AlZnFeSc in F-43m, no. 216 by ML-r2SCAN -> hydrostatic bulk modulus 97 GPa